* Zr-terminated SrZrO₃ (101) (orthorhombic perovskite structure)/Pb (001) interface: ML-r2SCAN+rVV10 with HSE06 band edges n-SBH 1.96 eV